A fitted model's guesses for possibly hypothetical materials (not first-principles results).

| formula | space group | functional | remark | result |
|---|---|---|---|---|
| trigonal Al2GaIn3Zn6S15(0001) slab | No. 157 | ML-DFT (r2SCAN) | - | surface energy σ 0.31 J/m^2 |
| interface of Mg0.75Cd0.25S with In0.5Al0.1875Ga0.3125P on MgS(110) | - | ML-HSE06 + SOC | this method failed a lab check | conduction band offset (In0.5Al0.1875Ga0.3125P relative to Cd0.25Mg0.75S) 0.06 eV |
| cubic Al16Co7V6(100) slab | No. 225 | ML-DFT (r2SCAN) | - | electron work function 4.32 eV |
| amorphous SiO2/HfO2 with an oxide layer of 75% Th and 25% Ti | - | ML-DFT (r2SCAN) | a learned potential made the glass; this method failed a lab check; the HfO2 is largely crystalline | threshold-voltage change (ΔVTH) -0.299 V |